| Formula | Space group | System | Method | Remark | Result |
|---|---|---|---|---|---|
| ZnCuCoMn | F-43m | - | ML-DFT (r2SCAN) | - | resistivity at 300 K 6 μΩ cm |
| LiPb(11-20) (R-3m)/Bi2Te2Se(0001) (R-3m) | - | - | ML-r2SCAN+rVV10 | this method failed a lab check | work of separation 0.4 J/m² |
| a-Ga2O3–La2O3 (61 mol% Ga2O3, 39 mol% La2O3) | - | - | an ML model of a learned potential | - | density 5.1 g/cm³ |
| RbDyHgO3 | Cmcm | neutral O vacancy, O-rich | ML-r2SCAN+rVV10 | - | defect formation energy 2.7 eV |